Estimates for ideal, clean interfaces

bcc Na(111)/SiC(111)B (F-43m) by ML-predicted r²SCAN+rVV10 (remark: this method failed a lab check: work of separation) => work of separation 2.2 J m⁻²
cubic CaSe(100)/rhombohedral Ba2BiSbO6(01-12) by ML-predicted r²SCAN+rVV10 => work of separation 0.7 J m⁻²